Surrogate-model predictions for possibly hypothetical materials (not first-principles results).

Ba3Sr3Ta2NbBi3O18 in R3 by ML-r²SCAN -> m_h* 0.6 m_0
Zr₆GaC₄ in P1, no. 1 by ML-r²SCAN -> incompressibility 163 GPa
Bi₃CrO₂(103) surface in Immm, no. 71 by ML-r²SCAN -> workfunction 4.0 eV
Mn in P4132, dilute Ge solute by ML-r²SCAN -> dissolution energy from the elemental solute -0.6 eV
Bi₃AlO₆(101̄1) surface in R3̄, no. 148, from the bulk band edges by ML-r²SCAN -> IP 5.1 eV
amorphous Pd₅₅Si₃₄Zr₁₁ alloy by ML-r²SCAN (remark: a learned potential made the glass) -> dens. 7.7 g/cm3
Cu₂MgSiTeS₃ in Cm, no. 8, sulfur-on-tellurium antisite (S_Te), in the growth regime where the defect forms most readily by ML-r2SCAN with HSE06 band edges (remark: further charges may be stable) -> formation energy with the Fermi level at midgap -0.1 eV
a-Ti₀.₃₁Y₀.₂₉Al₀.₂₃La₀.₁₇O₀.₆₆₂N₀.₆₆₂ by ML-r2SCAN+rVV10 (remark: a learned potential made the glass) -> modulus of elasticity in tension 118 GPa
C₈H₆Cl₂HgN₄ in P2/c, no. 13 by ML-r2SCAN+rVV10 -> electron effective mass m* 3 m_0
Sr4Pa3TaCo4O20 in P-3m1 by ML-r²SCAN -> incompressibility 179 GPa
Ca₃Ga₂P₄(120) surface in Pnnm, no. 58 by ML-r²SCAN -> specific surface energy 0.7 J/m^2
GeSe₄Te₇ in P3̄m1, no. 164 by ML-r2SCAN+rVV10 -> incompressibility 32 GPa